Sr3LaGa18W10 (space group P4/mmm); ML-DFT-r2SCAN (remark: without LO-TO splitting); highest phonon wavenumber at q = 0 (without LO–TO splitting) 276 1/cm
Al4P3NO16 (space group P-1); ML-r2SCANh (remark: without LO-TO splitting); highest phonon wavenumber at q = 0 (without LO–TO splitting) 1373 1/cm
Mg₂S₃ (space group C2/c); ML-r2SCAN+rVV10 (remark: without LO-TO splitting); highest phonon wavenumber at q = 0 (without LO–TO splitting) 462 1/cm
Sc3Ge2 (space group R3m); ML-DFT-r2SCAN (remark: without LO-TO splitting); highest phonon wavenumber at q = 0 (without LO–TO splitting) 264 1/cm
SrCaAlZnGa₂ (space group P-6m2); ML-DFT-r2SCAN (remark: without LO-TO splitting); highest phonon wavenumber at q = 0 (without LO–TO splitting) 286 1/cm
In₃PO₇ (space group C222₁); ML-DFT-r2SCAN (remark: without LO-TO splitting); highest phonon wavenumber at q = 0 (without LO–TO splitting) 942 1/cm
Te₂Si₃N₈ (space group C2/m); ML-r2SCAN+U (remark: without LO-TO splitting); highest phonon wavenumber at q = 0 (without LO–TO splitting) 1095 1/cm
Li₄Ti₃Ru₂F₂₁ (space group I4mm); ML-r2SCAN+U (remark: without LO-TO splitting); highest phonon wavenumber at q = 0 (without LO–TO splitting) 694 1/cm
Sc₃Cu₃P₄ (space group I-43d); ML-DFT-r2SCAN (remark: without LO-TO splitting); highest phonon wavenumber at q = 0 (without LO–TO splitting) 348 1/cm
SnGeSeS₂ (space group C2/m); ML-r2SCAN+rVV10 (remark: without LO-TO splitting); highest phonon wavenumber at q = 0 (without LO–TO splitting) 384 1/cm
Ca₂LaAl₃GeNb₂O₁₄ (space group C2); ML-DFT-HSE06 (remark: without LO-TO splitting); highest phonon wavenumber at q = 0 (without LO–TO splitting) 884 1/cm
Be₆BPO₄N₄ (space group P-42m); ML-r2SCAN+rVV10 (remark: without LO-TO splitting); highest phonon wavenumber at q = 0 (without LO–TO splitting) 1090 1/cm
Ag₂ZnThTeS₃ (space group Cm); ML-r2SCAN+rVV10 (remark: without LO-TO splitting); highest phonon wavenumber at q = 0 (without LO–TO splitting) 333 1/cm
BaTaNbO6 (space group R3); ML-r2SCANh (remark: without LO-TO splitting); highest phonon wavenumber at q = 0 (without LO–TO splitting) 856 1/cm
RbCoInF6 (space group C2/c); ML-r2SCAN+U (remark: without LO-TO splitting); highest phonon wavenumber at q = 0 (without LO–TO splitting) 496 1/cm
Tb6In5Ga5S24 (space group C2); ML-r2SCAN+rVV10 (remark: without LO-TO splitting); highest phonon wavenumber at q = 0 (without LO–TO splitting) 402 1/cm
Pb₂Al₂S₅ (space group C2/m); ML-DFT-r2SCAN (remark: without LO-TO splitting); highest phonon wavenumber at q = 0 (without LO–TO splitting) 478 1/cm
Ca₂YCu₃O₆ (space group P1); ML-PBEsol+U (remark: without LO-TO splitting); highest phonon wavenumber at q = 0 (without LO–TO splitting) 637 1/cm
Sr₄La₂As₂Mg₃NiTa₄O₂₄ (space group P-1); ML-DFT-r2SCAN (remark: without LO-TO splitting); highest phonon wavenumber at q = 0 (without LO–TO splitting) 844 1/cm
magnesium cobalt sulfide (MgCo₂S₄) (space group Fd-3m); ML-DFT-r2SCAN (remark: without LO-TO splitting); highest phonon wavenumber at q = 0 (without LO–TO splitting) 417 1/cm
Rb₆BeTlI₉ (space group P2₁2₁2); ML-r2SCAN+rVV10 (remark: without LO-TO splitting); highest phonon wavenumber at q = 0 (without LO–TO splitting) 363 1/cm
Li₈V₇AsO₂₄ (space group P-42m); ML-DFT-r2SCAN (remark: without LO-TO splitting); highest phonon wavenumber at q = 0 (without LO–TO splitting) 1025 1/cm
Ca5MnO6 (space group Fd-3); ML-DFT-r2SCAN (remark: without LO-TO splitting); highest phonon wavenumber at q = 0 (without LO–TO splitting) 503 1/cm
Y₂FeGaO₆ (space group P31m); ML-r2SCANh (remark: without LO-TO splitting); highest phonon wavenumber at q = 0 (without LO–TO splitting) 693 1/cm